Surrogate-model predictions

[estimated r2SCAN+rVV10] TiAl(110) [P4/mmm]/TaS2(0001) [P63/mmc] interface: work of separation = 2.11 J/m²
[estimated r2SCAN+rVV10] CoGa(110) [Pm-3m]/Nb3Al2C(110) [P4132] interface: work of separation = 3.39 J/m²
[estimated r2SCAN+rVV10] Im-3m Li(100) on Pm-3m LaCd(110): work of separation = 1.22 J/m²
[estimated r2SCAN+rVV10] YGe(111) [Cmcm]/Ru(10-10) [P63/mmc] interface: work of separation = 3.5 J/m²
[estimated r2SCAN+rVV10] ZrO2(111) [Fm-3m]/Hf2N2S(01-11) [P-3m1] interface: work of separation = 1.26 J/m²
[estimated r2SCAN+rVV10] HgPo(100) [Fm-3m]/TmIn3(110) [Pm-3m] interface: work of separation = 1.57 J/m²
[estimated r2SCAN+rVV10] Ir3Ge7(100) [Im-3m]/LiH(100) [Fm-3m] interface (remark: this method failed a lab check: work of separation): work of separation = 1 J/m²
[estimated r2SCAN+rVV10] LiTl(111) [Pm-3m]/WS2(0001) [P63/mmc] interface (remark: this method failed a lab check: work of separation): work of separation = 0.68 J/m²
[estimated r2SCAN+rVV10] LuIr2(110) [Fd-3m]/Cu2SiS3(010) [Cc] interface (remark: this method failed a lab check: work of separation): work of separation = 2.53 J/m²
[estimated r2SCAN+rVV10] LaSe(100) [Fm-3m]/BaSnO3(110) [Pm-3m] interface (remark: this method failed a lab check: work of separation): work of separation = 2.51 J/m²
[estimated r2SCAN+rVV10] BiSe2(10-1) [C2/m]/K2PtS2(011) [Immm] interface: work of separation = 0.49 J/m²
[estimated r2SCAN+rVV10] BaO(100) [Fm-3m]/CdTe(110) [F-43m] interface: work of separation = 0.49 J/m²
[estimated r2SCAN+rVV10] NiB(010) [Cmcm]/NiO(100) [Fm-3m] interface (remark: this method failed a lab check: work of separation): work of separation = 2.16 J/m²
[estimated r2SCAN+rVV10] PrCd(111) [Pm-3m]/SrCl2(111) [Fm-3m] interface (remark: this method failed a lab check: work of separation): work of separation = 0.32 J/m²
[estimated r2SCAN+rVV10] Cu(111) on ZrO2(001) (tetragonal zirconia structure) (remark: this method failed a lab check: a work of adhesion's change between two substrates): work of separation = 0.86 J/m²
[estimated r2SCAN+rVV10] Fm-3m YSe(100) on R-3 Pd20Te7(01-12): work of separation = 2.2 J/m²
[estimated r2SCAN+rVV10] Co(110) [Fm-3m]/SrHfO3(001) [Pnma] interface (remark: this method failed a lab check: work of separation): work of separation = 1.46 J/m²
[estimated r2SCAN+rVV10] LaBi(100) [Fm-3m]/TaRu(111) [P4/mmm] interface: work of separation = 2.33 J/m²
[estimated r2SCAN+rVV10] YSi(010) [Cmcm]/YGe3(001) [Cmcm] interface: work of separation = 1.83 J/m²
[estimated r2SCAN+rVV10] CsCl(110) [Pm-3m]/BaPdS2(110) [Cmcm] interface: work of separation = 0.42 J/m²
[estimated r2SCAN+rVV10] Al(100) [Fm-3m]/Mg2GeO4(110) [Fd-3m] interface (remark: this method failed a lab check: work of separation): work of separation = 2.14 J/m²
[estimated r2SCAN+rVV10] La(001) on TiSi2(010) (C49 structure) (remark: this method has passed no lab check, and failed one on pairs that react): work of separation = 2.64 J/m²
[estimated r2SCAN+rVV10] Ru(10-11) [P63/mmc]/SrWO4(101) [I41/a] interface (remark: this method failed a lab check: work of separation): work of separation = 0.83 J/m²
[estimated r2SCAN+rVV10] YB6(111) [Pm-3m]/CaF2(111) [Fm-3m] interface (remark: this method failed a lab check: work of separation): work of separation = 0.77 J/m²